Surrogate-model predictions

{"formula": "film of AlSb(100) (F4̄3m) on Ba₂SnO₄(001) (I4/mmm)", "xc": "estimated r2SCAN+rVV10", "work of separation [J/m²]": 1.4}